# Properties predicted by machine learning for known or invented materials (not first-principles results)

Formula	Theory	Remark	Effective work function (EWF) [eV]
crystalline CrNi on a-ZrO2, with 4.5 interfacial O atoms per nm²	ML-DFT (r2SCAN)	a learned potential made the glass; this method failed a lab check	4.54
Ti3Mg on a-SiO2	ML-DFT (r2SCAN)	a learned potential made the glass; this method failed a lab check	3.39
CuSi on a-HfO2	ML-DFT (r2SCAN)	a learned potential made the glass; this method failed a lab check	3.93
TlPb on a-HfO2	ML-DFT (r2SCAN)	a learned potential made the glass; this method failed a lab check	3.98
crystalline PtAlN2 on amorphous Al2O3	ML-DFT (r2SCAN)	a learned potential made the glass; this method failed a lab check	4.37
largely disordered Mg3Nb on a-ZrO2	ML-DFT (r2SCAN)	a learned potential made the glass; this method failed a lab check	3.51
Zn3Be on a-SiO2	ML-DFT (r2SCAN)	a learned potential made the glass; this method failed a lab check	4.00
Ta3Co on amorphous HfO2	ML-DFT (r2SCAN)	a learned potential made the glass; this method failed a lab check	3.77